# Properties predicted by machine learning for real and hypothetical materials (not simulated directly)

BaSrSn₂Se₃S (P2₁, #4), 300 K by ML-DFT-r2SCAN -> lattice thermal conductivity (kL) 0.8 W m⁻¹ K⁻¹
BaCaMn2Cr4O16 (P1), at 300 K by ML-r2SCAN+U -> lattice thermal conductivity (kL) 1.5 W m⁻¹ K⁻¹